compound & space group & case & theory & remark & result \\
\hline
Al0.25Ga0.75As/In0.4375Ga0.5625As on InP(001) & - & - & ML-HSE06 + SOC & this method failed a lab check & electron barrier from the first layer into the second -0.4 eV \\
Al4As4BeS & R3m & Al vacancy (VAl), under the most favorable growth conditions for the defect & ML-r2SCAN with HSE06 band edges & further charges may be stable & formation energy with Fermi level in mid gap 2.6 eV \\
Hf2La3N16Ta7 & Pmmm & - & ML-r2SCAN & - & predicted band gap 0.0 eV \\
Au2F9IK2OSe & P63/m & - & ML-r2SCAN & - & formation energy -1.7 eV per atom \\